## tetragonal CdRh₄Si₃ (P4/mmm, no. 123)
ML-DFT-r2SCAN results
Debye temperature: 393 K

## InSi2 (I4/mmm)
ML-DFT-r2SCAN results
λ_dip (reflectance): 554 nm

## monoclinic AlRh₂VO₆ (P2₁, no. 4)
ML-r2SCAN+U results
d ln μ/d ln V of the magnetic moment μ: 0.57

## orthorhombic Sr₃ZnAu₃ (Imm2, no. 44)
ML-DFT-r2SCAN results
Ranganathan–Ostoja-Starzewski anisotropy index: 0.279